Estimates, from a fitted model

Columns: ML-estimated lattice constant [nm]; ML-estimated bulk modulus K [GPa]; ML-estimated volume per atom [Å³]; ML-estimated enthalpy of formation [eV per atom]
Mg₃N₁.₉B₀.₁ [Ia3̄, no. 206], 1.05 126 12.19 -0.97
KBaCClO₃ [P6̄m2, no. 187], 0.553 38.0 19.26 -2.41
CsSb₄O₈ [I4/m, no. 87], 0.96 57 16.79 -1.63
Sb0.53Fe0.47O2 [P42/mnm], 0.477 206 10.98 -1.68
C2.5305Ti2.5305Os2.477Al0.462 [P63/mcm], 0.525 283 11.82 -0.53
Sc₂Zn₃S₆ [P3m1, no. 156], 0.388 69 20.2 -1.50
LuSi₄Ru₄ [I4₁/acd, no. 142], 0.87 205 14.62 -0.73
ErAs₀.₉₅P₀.₀₅ [Pm3̄m, no. 221], 0.561 89 23.5 -1.59